Estimated by a model fitted to DFT

estimated r2SCAN+rVV10 run on Au(111)/Si-terminated W5Si3(110) (remark: this method has passed no lab check, and failed one on pairs that react) finished: interface separation energy = 2.3 J m⁻²